Values estimated by a neural network for real and hypothetical materials (not simulated directly).

When the Au impurity in Pt at T = 450 K is calculated with ML-DFT-r2SCAN, the free energy of solute segregation to grain boundaries is -0.18 eV.
When YFeN [#131] is calculated with ML-DFT-r2SCAN, the shear modulus G is 79 GPa.
We ran ML-DFT-r2SCAN on Zr$_5$Ge$_3$P [#193] and found that its bulk modulus B$_0$ is 137 GPa.
When Hf$_3$Sc$_5$NbO$_{10}$ [#12] is calculated with ML-DFT-r2SCAN, the predicted band gap is 0.00 eV.
We ran ML-r2SCAN+rVV10 on the (100) face of SrBi$_3$ [#221] and found that its electron work function is 4.21 eV.
We ran ML-r2SCAN+rVV10 with HSE06 band edges on Ca(111) on NaTaO3(001) (orthorhombic perovskite structure) and found that its electron barrier height is -0.14 eV.
When ScSn$_2$Bi$_3$ [#160] is calculated with ML-r2SCAN+rVV10, the formation energy is -0.18 eV atom⁻¹.
We ran ML-DFT-r2SCAN on HfTiSnC [P63mc] and found that its shear modulus G is 94 GPa.
We ran ML-DFT-r2SCAN on the a-SiO$_2$/a-HfO$_2$ heterostructure with a ternary oxide interlayer of 50 cation% P and 50 cation% U (remark: a learned potential made the glass; this method failed a lab check; the HfO2 is largely crystalline) and found that its threshold voltage shift is -0.452 V.
We ran ML-r2SCAN with HSE06 band edges on As on Si's site in Si5O(PO4)6 [R-3] (in the growth that favours it most) (remark: further charges may be stable) and found that its formation energy with the Fermi level at midgap is 1.38 eV.
We ran ML-r2SCAN+rVV10, quasi-harmonic to first order on Ti$_8$Cd$_6$Si$_9$Ni$_2$Ge$_3$ [#164] and found that its α$_V$/3 at room temperature (r2SCAN) is 11.8 ppm/K.
We ran ML-DFT-r2SCAN on Zr$_{26}$MoO$_{54}$ [#225] and found that its predicted band gap is 1.76 eV.
We ran ML-DFT-r2SCAN on crystalline Ru$_3$Tc on a-HfO$_2$, interfacial oxygen 7 nm⁻² (remark: a learned potential made the glass) and found that its unrelaxed work of adhesion is 1.88 J/m2.
We ran ML-r2SCAN+U on LiCoAlF$_6$ [#102] and found that its shear modulus G is 44.4 GPa.
When the (11$\bar{2}$2) face of LaY$_5$Al$_3$ [#193] is calculated with ML-DFT-r2SCAN, the E$_{surf}$ is 1.10 J/m2.
We ran ML-r2SCAN, quasi-harmonic to first order on ZnBO$_2$(OH) [#14] and found that its α$_V$/3 at room temperature (r2SCAN) is 8.0 ppm/K.
When the BaF$_2$ (110)/Cd (0001) interface is calculated with ML-r2SCAN+rVV10 (remark: this method failed a lab check), the ideal work of separation (W$_{sep}$) is 0.36 J/m2.
We ran ML-r2SCAN+rVV10 on La–Mg–Hf–O glass (23.5 at.% La, 16.2 at.% Mg, 3 at.% Hf and 57.4 at.% O) (remark: a learned potential made the glass) and found that its volumetric mass density is 5.69 g cm⁻³.
When the (10$\bar{1}$1) face of Mn$_3$Ni$_2$Si$_3$ [#193] is calculated with ML-DFT-r2SCAN, the electron work function is 4.32 eV.
When AlGaN (Al content 12.5%)/In$_{0.1875}$Al$_{0.4375}$Ga$_{0.375}$N, pseudomorphic on Cd$_{0.25}$Zn$_{0.75}$O(0001) is calculated with ML-HSE06 + spin-orbit coupling (remark: this method failed a lab check), the band offset CBM(In$_{0.1875}$Al$_{0.4375}$Ga$_{0.375}$N) − CBM(Al$_{0.125}$Ga$_{0.875}$N) is -0.06 eV.
When BaSrMgSbP [Cmc21] is calculated with ML-r2SCAN+rVV10 (remark: without LO-TO splitting), the ω$_{max}$(Γ) is 289 1/cm.
We ran ML-DFT-r2SCAN on the (01-15) surface of Al2Fe3Co [R-3m] and found that its electron work function is 4.34 eV.
When Y2MnTl2GeSe4S3 [C2/c] is calculated with ML-r2SCAN+rVV10, the conduction-band effective mass is 0.69 mₑ.
When Sc$_3$Ag$_2$Zn$_4$ [#164] is calculated with ML-DFT-r2SCAN, the predicted band gap is 0.00 eV.